Surrogate-model predictions

We ran ML-r2SCAN+rVV10 on the rhombohedral Ba2BiSbO6(10-14)/cubic BeS(110) interface and found that its work of separation is 1.7 J/m².
We ran ML-r2SCAN+rVV10 on the cubic NdCd(111)/cubic NaCl(100) interface (remark: this method failed a lab check: work of separation) and found that its work of separation is 0.4 J/m².
When P-3m1 Ta2C(0001) on I-43d Cu15Si4(110) is calculated with ML-r2SCAN+rVV10, the work of separation is 4.2 J/m².
When the orthorhombic V2B3(010)/rhombohedral Bi2Te2Se(0001) interface is calculated with ML-r2SCAN+rVV10 (remark: this method failed a lab check: work of separation), the work of separation is 1.8 J/m².
When the tetragonal Mo2N(001)/trigonal Sc2C(0001) interface is calculated with ML-r2SCAN+rVV10, the work of separation is 3.3 J/m².
We ran ML-r2SCAN+rVV10 on the monoclinic MoO2(10-1)/orthorhombic TiSi(110) interface and found that its work of separation is 2.2 J/m².
We ran ML-r2SCAN+rVV10 on the cubic FeCo(110)/cubic AuZn(110) interface and found that its work of separation is 3.4 J/m².
We ran ML-r2SCAN+rVV10 on P63/mmc Zr(0001) on I4/mmm Sr3Ti2O7(001) (remark: this method failed a lab check: work of separation) and found that its work of separation is 1.6 J/m².